ML estimates:

ordered In₀.₀₆₂₅Ga₁.₉₃₇₅O₃ in R3 by ML-r2SCAN -> shear wave velocity 3.92 km s⁻¹
SrGe₈As₄ in I4/m by ML-r2SCAN -> shear wave velocity 2.23 km s⁻¹
ZnIrGa₂Mg₂Sc₂ in Ibam by ML-r2SCAN -> shear wave velocity 2.76 km s⁻¹
InZn₃Ca₂Sr₂ in P4/mmm by ML-r2SCAN -> shear wave velocity 2.23 km s⁻¹
FeTi₆O₅F₁₁ in P6₃/m by ML-r²SCAN+U -> shear wave velocity 3.43 km s⁻¹
FeAu2SnTe4 in I-42m by ML-r²SCAN+rVV10 -> shear wave velocity 1.36 km s⁻¹
As₂SO₇ in Pa-3 by ML-r2SCAN -> shear wave velocity 2.16 km s⁻¹
InGa₂CuSe₄ in Cm by ML-r²SCAN+rVV10 -> shear wave velocity 2.06 km s⁻¹
ZnSr₂Sb₂ in Ibam by ML-r²SCAN+rVV10 -> shear wave velocity 2.14 km s⁻¹
VMg₂N₃ in Cmc2₁ by ML-r2SCAN -> shear wave velocity 4.27 km s⁻¹
Ir4OB4 in P4/m by ML-r2SCAN -> shear wave velocity 2.32 km s⁻¹
Ru₄Fe₄MgY₃ in P-4m2 by ML-r2SCAN -> shear wave velocity 2.38 km s⁻¹